# Output of a DFT surrogate for possibly hypothetical materials (not calculations)

With ML-r2SCAN, we obtain for Y7AsS5 (Cmcm) a states at the Fermi level of 0.45 per eV per atom.
Calculations on Ca9Mg18AlZnCuAg9 (Pm) with ML-r2SCAN yield a states at the Fermi level of 0.47 per eV per atom.
Calculations on SmY4Se6 (Imma) with ML-r2SCAN+rVV10 yield a states at the Fermi level of 0.35 per eV per atom.
With ML-r2SCAN, we obtain for Y3Fe2V4 (P-1) a states at the Fermi level of 0.9 per eV per atom.
Calculations on Ti4Nb2Ga3C3 (C2/c) with ML-r2SCAN yield a states at the Fermi level of 0.35 per eV per atom.
With ML-r2SCAN, we obtain for Co2Ni3Pt4 (C2/m) a states at the Fermi level of 0.8 per eV per atom.
Calculations on Y15Np15Ga2B3Se10 (P-62m) with ML-r2SCAN yield a states at the Fermi level of 0.50 per eV per atom.
With ML-r2SCAN, we obtain for La4Mg5NbMo5 (I4/mmm) a states at the Fermi level of 0.8 per eV per atom.